Surrogate-model predictions

hexagonal Cr$_2$AlC(0001)/orthorhombic BaPd(010); ML-estimated r2SCAN+rVV10; work of separation 1.54 J/m²
body-centered cubic W(100)/orthorhombic Sr$_2$Si(100); ML-estimated r2SCAN+rVV10 (remark: this method failed a lab check: work of separation); work of separation 1.5 J/m²
Ru(0001) on top of orthorhombic perovskite-type NaTaO$_3$(001); ML-estimated r2SCAN+rVV10 (remark: this method failed a lab check: a work of adhesion's change between two substrates); work of separation 1.26 J/m²
body-centered cubic Ta(100)/trigonal Mg$_3$Sb$_2$(0001); ML-estimated r2SCAN+rVV10 (remark: this method failed a lab check: work of separation); work of separation 2.23 J/m²
anti-Ruddlesden-Popper Na$_4$OI$_2$(001)/orthorhombic PdP$_2$O$_6$(010); ML-estimated r2SCAN+rVV10; work of separation 0.32 J/m²
Fm-3m ScN(100) on R-3m B6As(0001); ML-estimated r2SCAN+rVV10; work of separation 1.79 J/m²
Ce(111) on top of FeB-type TiSi(001); ML-estimated r2SCAN+rVV10 (remark: this method has passed no lab check, and failed one on pairs that react); work of separation 2.69 J/m²
cubic Ca(111)/orthorhombic YSi(111); ML-estimated r2SCAN+rVV10; work of separation 1.45 J/m²
hexagonal Cr$_2$AlC(0001)/body-centered cubic Li(100); ML-estimated r2SCAN+rVV10; work of separation 2.22 J/m²
tetragonal CoPt(001)/B1 NdS(100); ML-estimated r2SCAN+rVV10; work of separation 2.55 J/m²
rhombohedral SbI$_3$(01$\bar{1}$2)/rhombohedral KSmS$_2$(0001); ML-estimated r2SCAN+rVV10; work of separation 0.31 J/m²
Fm-3m Au(111) on Pa-3 PdAs2(111); ML-estimated r2SCAN+rVV10; work of separation 1.88 J/m²